## Ba12Ag6Al in Im-3
ML-r2SCAN results
reflectance (550 nm): 49.5 %

## Zn2GaAl9 in #123
ML-r2SCAN results
reflectance (550 nm): 87.6 %

## La3Te4As4 in Immm
ML-r2SCAN results
reflectance (550 nm): 41.9 %

## Ti2As3Al3 in #47
ML-r2SCAN results
reflectance (550 nm): 47.0 %

## MnZn6Co2Ni3 in #12
ML-r2SCAN results
reflectance (550 nm): 56.5 %

## ScV2B6 in #191
ML-r2SCAN results
reflectance (550 nm): 51.6 %

## PdRh3Si in #194
ML-r2SCAN results
reflectance (550 nm): 65.3 %

## Tm3ZnPt5 in #69
ML-r2SCAN results
reflectance (550 nm): 53.0 %

## CaPt2Mn5 in #71
ML-r2SCAN results
reflectance (550 nm): 52.9 %

## GdAg3 in #221
ML-r2SCAN results
reflectance (550 nm): 56.7 %

## In3Zn4Al2 in #164
ML-r2SCAN results
reflectance (550 nm): 89.2 %

## La2Au4ZnSi3 in P-4m2
ML-r2SCAN results
reflectance (550 nm): 50.6 %

## Pr2Au3GaGe4 in #157
ML-r2SCAN results
reflectance (550 nm): 56.7 %

## Zn2IrOsRh2 in #12
ML-r2SCAN+rVV10 results
reflectance (550 nm): 66.7 %

## Mg3Zn4Sn4 in #71
ML-r2SCAN results
reflectance (550 nm): 70.0 %

## Y3PtCu3Sn2 in #189
ML-r2SCAN results
reflectance (550 nm): 47.2 %

## Li4YO5 in I4/mmm
ML-r2SCAN+rVV10 results
reflectance (550 nm): 13.0 %

## La6Nb2Al in Immm
ML-r2SCAN results
reflectance (550 nm): 64.5 %

## Ta4WFe3 in #123
ML-r2SCAN results
reflectance (550 nm): 55.2 %

## W2Nb9 in C2/m
ML-r2SCAN results
reflectance (550 nm): 56.3 %

## Mg4Ag3In2 in #12
ML-r2SCAN results
reflectance (550 nm): 78.7 %

## Zr3Sn4Sb2 in #21
ML-r2SCAN+rVV10 results
reflectance (550 nm): 55.9 %

## Sc2NbIn in Fm-3m
ML-r2SCAN results
reflectance (550 nm): 49.9 %

## Sc8ZnN6 in #148
ML-r2SCAN results
reflectance (550 nm): 26.8 %